Surrogate-model predictions

crystal & functional & remark & result \\
\hline
trigonal SiO$_2$(10$\bar{1}$1) with a cubic V$_3$Sb(110) overlayer & ML-r2SCAN+rVV10 & this method failed a lab check: work of separation & separation work 3.6 J m⁻² \\
P63/mmc PdTe(10-10) on F-43m GaP(100) & ML-r2SCAN+rVV10 & this method failed a lab check: work of separation & separation work 1.3 J m⁻² \\
cubic LaRu$_2$(111) with a β-Ta$_2$N(11$\bar{2}$$\bar{1}$) overlayer & ML-r2SCAN+rVV10 & - & separation work 3 J m⁻² \\
I4/mcm Zr2Ni(211) on P-3m1 Nd2O2Se(0001) & ML-r2SCAN+rVV10 & this method failed a lab check: work of separation & separation work 2 J m⁻² \\
Ta(110) on top of TiO$_2$(001) (brookite type) & ML-r2SCAN+rVV10 & this method failed a lab check: a work of adhesion's change between two substrates & ideal work of separation (W$_{sep}$) 2.6 J m⁻² \\
hexagonal Mg(10$\bar{1}$1) with a β-W(111) overlayer & ML-r2SCAN+rVV10 & - & separation work 3.2 J m⁻² \\
cubic CaTe(100) with a tetragonal MoO$_2$(001) overlayer & ML-r2SCAN+rVV10 & this method failed a lab check: work of separation & separation work 0.8 J m⁻² \\
tetragonal Y$_2$BiO$_2$(001) with a hexagonal Ti$_5$Si$_3$(0001) overlayer & ML-r2SCAN+rVV10 & - & separation work 2.6 J m⁻² \\
Fm-3m Rh(100) on I41md TaP(103) & ML-r2SCAN+rVV10 & - & separation work 4.6 J m⁻² \\
orthorhombic RuB$_2$(001) with a hexagonal Ni$_3$N(10$\bar{1}$1) overlayer & ML-r2SCAN+rVV10 & - & separation work 5 J m⁻² \\
Pm-3m NiAl(110) on Pa-3 PdAs2(110) & ML-r2SCAN+rVV10 & - & separation work 1.9 J m⁻² \\
P6/mmm LaCu2(0001) on Pnma Sb2S3(100) & ML-r2SCAN+rVV10 & this method failed a lab check: work of separation & separation work 2.5 J m⁻² \\
Al(001) on top of rutile-type ZnF$_2$(110) & ML-r2SCAN+rVV10 & this method failed a lab check: a work of adhesion's change between two substrates & ideal work of separation (W$_{sep}$) 0.6 J m⁻² \\
monoclinic As$_2$S$_3$(010) with a tetragonal Nb$_3$B$_2$(111) overlayer & ML-r2SCAN+rVV10 & this method failed a lab check: work of separation & separation work 3.1 J m⁻² \\
orthorhombic BaNb$_2$O$_6$(010) with a pyrochlore La$_2$Zr$_2$O$_7$(110) overlayer & ML-r2SCAN+rVV10 & - & separation work 0.8 J m⁻² \\
hexagonal La(0001) with a hexagonal Hf$_3$Al$_3$C$_5$(0001) overlayer & ML-r2SCAN+rVV10 & - & separation work 2.4 J m⁻² \\
rock-salt NaI(110) with a rhombohedral NaRhO$_2$(10$\bar{1}$4) overlayer & ML-r2SCAN+rVV10 & - & separation work 0.6 J m⁻² \\
Pbcn W2C(111) on Pm-3m LuPd(110) & ML-r2SCAN+rVV10 & - & separation work 3.3 J m⁻² \\
Cmcm ScSi(010) on I-42d MgSiAs2(110) & ML-r2SCAN+rVV10 & this method failed a lab check: work of separation & separation work 1.5 J m⁻² \\
Fm-3m Co2FeAl(110) on Fm-3m TbAs(100) & ML-r2SCAN+rVV10 & - & separation work 2.1 J m⁻² \\
Pa-3 ZnSe2(100) on Fm-3m KCl(100) & ML-r2SCAN+rVV10 & - & separation work 0.3 J m⁻² \\
trigonal CaMg$_2$N$_2$(0001) with a cubic SrMg(111) overlayer & ML-r2SCAN+rVV10 & this method failed a lab check: work of separation & separation work 1 J m⁻² \\
orthorhombic Sn$_2$S$_3$(101) with a cubic Co$_2$MnSi(110) overlayer & ML-r2SCAN+rVV10 & this method failed a lab check: work of separation & separation work 1.4 J m⁻² \\
I4/mcm Mo2B(101) on P-4m2 Si3Ge(110) [diamond structure (100)] & ML-r2SCAN+rVV10 & this method failed a lab check: work of separation & separation work 3.4 J m⁻² \\
P63/mmc Ta4AlC3(0001) on P-3m1 Nd2O2Se(0001) & ML-r2SCAN+rVV10 & this method failed a lab check: work of separation & separation work 1.9 J m⁻² \\
hexagonal YCu$_5$(10$\bar{1}$0) with a fcc Al(110) overlayer & ML-r2SCAN+rVV10 & - & separation work 2.5 J m⁻² \\
cubic Li$_2$Se(110) with an orthorhombic YAlO$_3$(001) overlayer & ML-r2SCAN+rVV10 & - & separation work 1.1 J m⁻² \\
Cu(001) on Y2SiO5(001) (X2 oxyorthosilicate structure) & ML-r2SCAN+rVV10 & this method failed a lab check: a work of adhesion's change between two substrates & ideal work of separation (W$_{sep}$) 1 J m⁻² \\
R-3c Ni3C(10-14) on Fm-3m TaC(100) & ML-r2SCAN+rVV10 & - & separation work 3.5 J m⁻² \\
Pm-3m ThTe(110) on I-42d CuAlSe2(110) & ML-r2SCAN+rVV10 & this method failed a lab check: work of separation & separation work 1.3 J m⁻² \\
orthorhombic ZrPtGe(101) with a rock-salt ErAs(100) overlayer & ML-r2SCAN+rVV10 & - & separation work 1.9 J m⁻² \\
orthorhombic HfSi(001) with a trigonal Co$_2$AlSi$_2$(0001) overlayer & ML-r2SCAN+rVV10 & - & separation work 3.6 J m⁻² \\